| formula | symmetry | theory | elastic constant (C12) [GPa] |
|---|---|---|---|
| IrNi$_3$Sb$_4$ | Pm | ML-r2SCAN meta-GGA | 105 |
| V14MoGe | P4/mmm | ML-r2SCAN meta-GGA | 137 |